Approximate values from a learned model for materials that may not exist

- α-Ga2O3(0001) covered by Hf2Ga: ML-DFT (r2SCAN) interfacial energy -3.60 J/m²